Output of a DFT surrogate for real and hypothetical materials (not simulated directly).

compound, space group, case, functional, remark, result
Mg15ZnSn16P32, I-4, P_{i} center, ML-r²SCAN with HSE06 band edges, further charges may be stable, (0/-) acceptor level above the valence band 1.33 eV
amorphous Si66H21B13 at 2.323 g/cm³, -, -, ML-r²SCAN+rVV10, a learned potential made the glass, per-atom formation energy 0.26 eV/atom
amorphous Ta34Ba32Hf20Sc14 oxide, -, -, ML-r²SCAN+rVV10, a learned potential made the glass, mass density ρm 6.80 g/cm³
glassy Zr0.95B0.05O0.25N1.15, -, -, ML-r²SCAN+rVV10, a learned potential made the glass, per-atom formation energy -2.03 eV/atom